# Output of a DFT surrogate for possibly hypothetical materials (not first-principles results)

amorphous Nb53Sb24Te23 by ML-r2SCAN with HSE06's shift (remark: a learned potential made the glass; this method failed a lab check) -> estimated Tauc gap 1.94 eV